Output of a DFT surrogate for real and hypothetical materials.

| formula | theory | remark | per-atom formation energy [eV atom⁻¹] |
|---|---|---|---|
| amorphous Sb47Sn41Nb12 oxide | ML-r²SCAN+rVV10 | a learned potential made the glass | -1.76 |
| amorphous In10Se60S30 | ML-r²SCAN+rVV10 | a learned potential made the glass | -0.03 |
| amorphous 34.8B2O3·48.5SiO2·16.7P2O5 | ML-r²SCAN+rVV10 | a learned potential made the glass | -2.59 |
| amorphous Hf36Te49S15 | ML-r²SCAN+rVV10 | a learned potential made the glass | -0.86 |
| amorphous 60P2O5·40Ta2O5 | ML-r²SCAN+rVV10 | a learned potential made the glass | -2.57 |
| amorphous Fe61P20Nb12B7 | ML-DFT-r2SCAN | a learned potential made the glass | -0.17 |
| amorphous Ca61C21N18 (2.401 g/cc) | ML-r²SCAN+rVV10 | a learned potential made the glass | -0.30 |
| amorphous Co53B47 | ML-DFT-r2SCAN | a learned potential made the glass | -0.04 |